Estimates for ideal, clean interfaces

With ML-r2SCAN+rVV10, we obtain for cubic TiRe (100) on a rhombohedral RbNdS2 (0001) substrate (remark: this method failed a lab check: work of separation) a work of separation of 0.48 J/m2.